Values estimated by a neural network (not calculations).

According to ML-r²SCAN+rVV10, NiSi (001) grown on RbTmO2 (10-11) (remark: this method failed a lab check) has an ideal work of separation (W_sep) of 1.15 J/m^2.